Estimated by a model fitted to DFT

monoclinic zirconium dioxide (P21/c), complex formed by a S dopant on an O site and a Mn dopant on a Zr site (S_O–Mn_Zr) by ML-predicted HSE06 (remark: shallow levels aren't counted) -> transition level below conduction band (-2/-3) 0.06 eV
theta-aluminum oxide (C2/m), complex formed by a N dopant on an O site and a C dopant on an O site (N_O–C_O) by estimated HSE06 -> binding energy (positive if they attract) (C_O(+1) + N_O(0) → C_O–N_O(+1)) 3.25 eV
zinc blende ZnTe (F-43m), Al_i diffusion, q=+3 by surrogate r2SCAN -> migration barrier 1.06 eV
wurtzite gallium nitride (P63mc), complex formed by a La dopant on a Ga site and a Ge dopant on a Ga site (La_Ga–Ge_Ga) by ML-HSE06 -> binding energy (positive if they attract) (Fermi level at the conduction band's bottom) 0.11 eV
orthorhombic disilicon dinitride oxide (Cmc21), Ta_i diffusion, q=+1 by surrogate r2SCAN -> migration barrier 0.96 eV
ZB gallium arsenide, complex formed by a Sr dopant on a Ga site and a Sb dopant on a Ga site (Sr_Ga–Sb_Ga) by surrogate HSE06 -> binding energy (positive if they attract) (Sb_Ga(+2) + Sr_Ga(-1) → Sb_Ga–Sr_Ga(+1)) 0.55 eV
ZB indium phosphide, complex formed by a Sb dopant on an In site and a Ba dopant on an In site (Sb_In–Ba_In) by estimated HSE06 -> binding energy (positive if they attract) (Fermi level at the valence band's top) 0.27 eV
monoclinic hafnia, complex formed by an interstitial Be atom and a Ta dopant on a Hf site (Be_i–Ta_Hf) by ML-HSE06 (remark: shallow levels aren't counted) -> transition level above valence band (+3/+1) 3.97 eV
alpha-quartz SiO2 (P3221), interstitial Cr next to interstitial H by ML-predicted HSE06 -> binding energy (positive if they attract) (Fermi level at the valence band's top) -1.76 eV
rhombohedral LAO (R-3c), complex formed by an Al vacancy and a Zr dopant on a La site (V_Al–Zr_La) by ML-HSE06 (remark: shallow levels aren't counted) -> transition level above valence band (-2/-3) 5.22 eV
diamond cubic silicon, complex formed by a substitutional Ta impurity and a substitutional Pd impurity (Ta_Si–Pd_Si) by estimated HSE06 (remark: shallow levels aren't counted) -> transition level above valence band (+1/0) 0.51 eV
rutile titanium dioxide (P42/mnm), complex formed by an interstitial C atom and a Zn dopant on a Ti site (C_i–Zn_Ti) by surrogate HSE06 (remark: shallow levels aren't counted) -> transition level above valence band (0/-1) 2.5 eV